Estimates, from a fitted model

For each compound: ML-estimated C_12 [GPa]; ML-estimated average atomic volume [Å³]; ML-estimated melting point T_m [kelvin]
Mg₀.₈₉Nb₀.₁₁PbO₃: 102 12.28 1500
Pd₂O (palladium(I) oxide): 151 12.75 1400
NbW: 169 16.74 3000
Rb₂AgBiBr₆: 18.4 35.2 780
RbCsCl₂: 7.9 35.8 890
VGaO₄: 93 11.91 1300
VAlPt2: 161 14.43 1800
MnCS₃: 36.3 18.64 1000
Nb₀.₈₄Mo₀.₁₆: 139 17.59 2400
PbMg₀.₁Nb₀.₉O₃: 72 13.76 1400
Ba₂CaSeO₆: 68 13.98 1900
P₂Au₃: 84 18.49 960
Lu₂Ru₂O₇: 143 11.58 2000
Si₀.₆₉Ge₀.₃₁: 52 20.8 1400
Ba3Tb2Bi6Cl2O14: 36.1 18.90 1500
Mo₃Os₀.₂₇Ru₀.₇₃: 179 15.18 2200